Surrogate-model predictions (not calculations):

formula & symmetry & functional & bulk modulus [GPa] \\
\hline
SrCa7Ti12O32 & Cm & ML-r²SCAN & 132 \\
orthorhombic Zr6O & #62 & ML-r2SCAN+rVV10 & 118 \\
tetragonal In2Sc3YN6 & #129 & ML-r²SCAN & 183 \\
tetragonal Pd16Bi3In5Y8 & #119 & ML-r²SCAN & 103 \\
RbCa3MgVO7 & P21/m & ML-r²SCAN & 85 \\
Hf4C3 & Pm-3m & ML-r²SCAN & 204 \\
cubic Ni4Co3Ga2TiSc3 & #215 & ML-r²SCAN & 138 \\
tetragonal Au3RhZr2 & #99 & ML-r²SCAN & 167 \\
monoclinic P2Te3 & #12 & ML-r2SCAN+rVV10 & 25.4 \\
Cr2Mo2Pb3WO18 & P21212 & ML-r²SCAN & 52 \\
YIr3O6 & Cmmm & ML-r²SCAN & 229 \\
Zr3Ga2Ge13N21 & P4/mmm & ML-r²SCAN & 179 \\
Sc3Ge4Se & I4/mcm & ML-r2SCAN+rVV10 & 89 \\
tetragonal Cu3LaB2O8 & #76 & ML-r²SCAN & 137 \\
tetragonal V3Mn3Zr2C8 & #139 & ML-r²SCAN & 229 \\
monoclinic C13H24N2O & #13 & ML-r2SCAN+rVV10 & 11.6 \\